Surrogate-model predictions

[surrogate HSE06] monoclinic HfO2 (space group P21/c, #14), (K_i–N_i) defect complex (remark: shallow levels aren't counted): ε(3+/2+) − E_v = 1.79 eV